Rough figures, taken from calculations and perturbed at random.

Note that the approximate DFT-HSE06 metastable transition level below conduction band (-1/-2) for the beryllium–cadmium complex (BeIn–CdIn) in zinc blende InP is 1.3 eV.
Q: What is the approximate HSE06 with spin–orbit coupling electron barrier from the first layer into the second for the In₀.₁₂₅Al₀.₁₂₅Ga₀.₇₅As₀.₁₂₅P₀.₈₇₅/GaAs heterojunction, pseudomorphic on GaAs(110)? A: about -0.17 eV.
Based on approximate DFT-r2SCAN, the shift of the band offsets (In0.5Al0.5As less InP) for N substituting for As or P at the In₀.₅Al₀.₅As/InP(001) interface (0.72×10¹⁴ per cm²) is estimated at -0.01 eV.
With the approximate DFT-r2SCAN functional, the segregation energy at the deepest site for Zn in Cu at 650 K works out to about -0.33 eV.
The approximate DFT-HSE06 number for the transition level above valence band (0/-1) of B on Mg's site next to a vacancy of Mg in MgO (Fm-3m) is 0.8 eV.
The approximate HSE06 with spin–orbit coupling electron barrier from the first layer into the second for the Hg₀.₀₆₂₅Zn₀.₉₃₇₅S₀.₃₇₅Te₀.₆₂₅/Cd₀.₅₆₂₅Mg₀.₄₃₇₅S₀.₆₈₇₅Te₀.₃₁₂₅ heterojunction, pseudomorphic on InP(001) is about -0.5 eV.
What does approximate DFT-HSE06 give for the metastable transition level above valence band (-3/-4) of a titanium vacancy (VTi) in rutile (TiO₂) (remark: sensitive to the host's soft mode)? 0.39 eV.
Note on a RhTe₂ contact to single-layer HfS₂ (remark: this method failed a lab check: a barrier's change between two contacts, against spectra): hole barrier with approximate r2SCAN+rVV10 with HSE06 band edges is about 1.97 eV.
For C on O's site next to F on O's site in HfZrO4 (Pc, an ordered alloy), the transition level above valence band (-1/-2) expected from approximate PBE0 is 5.55 eV.
Entry for an oxygen divacancy (VO–VO) in cubic Sc₂O₃: approximate DFT-HSE06 binding energy (positive if they attract) (v_O(0) + v_O(0) → v_O–v_O(0)) = 0.38 eV.
This section concerns the carbon–vacancy complex (CAs–VAs) in B3 AlAs, whose transition level above valence band (0/-2) in approximate DFT-r2SCAN is about 1.6 eV.
For the binding energy (positive if they attract) (Fermi level at mid-gap) for C on Si's site next to interstitial Ni in diamond cubic Si (Fd-3m), the approximate DFT-HSE06 value is 0.34 eV.
Within the approximate DFT-r2SCAN approximation, the shift of the band offsets (Ge less Si) for tin occupying Ge or Si lattice sites at the interface of germanium on (001)-oriented silicon (0.84×10¹⁴ per cm²) takes the value -0.01 eV.
In this work, the activation energy of diffusion for diffusion of copper-site cobalt via copper vacancies in fcc Cu at the approximate DFT-r2SCAN level is 1.65 eV.
Approximate DFT-HSE06 puts the metastable transition level below conduction band (-2/-3) for the silicon–vacancy complex (SiHf–VHf) in HfZrO₄ (Pc, an ordered alloy) at about 3.33 eV.
We consider the Cd₀.₈₁₂₅Mg₀.₁₈₇₅S₀.₇₅Se₀.₂₅/HgCdS (68.75% Hg) heterojunction, pseudomorphic on InP(001), for which the approximate HSE06 with spin–orbit coupling hole barrier from the first layer into the second is about -0.34 eV.
At the approximate DFT-r2SCAN level, the vacancy formation energy for diffusion of nickel-site rhenium via nickel vacancies in fcc Ni is about 1.5 eV.
